| formula | space group | case | method | ionization potential (IP) [eV] |
|---|---|---|---|---|
| Ag6Be4Mg2P12Sr9(0001) slab | P3m1 | - | ML-r2SCAN+rVV10 | 3.54 |
| As2BCd4InS4(010) slab | Cm | - | ML-r2SCAN+rVV10 | 5.60 |
| IrO9Pb2Ra4(012) slab | P1 | - | ML-DFT-r2SCAN | 2.93 |
| MnNpSe3Tl(010) slab | P2_1/m | - | ML-DFT-r2SCAN | 4.41 |
| monosodium phosphate(110) slab | Fdd2 | - | ML-DFT-r2SCAN | 7.26 |
| LuHPo | P-6m2 | (10-13) surface | ML-DFT-r2SCAN | 4.59 |
| AlTe | P-3m1 | (0001) surface | ML-r2SCAN+rVV10 | 5.14 |
| C16H20FNO2 | P1 | (112) surface | ML-r2SCAN+rVV10 | 5.56 |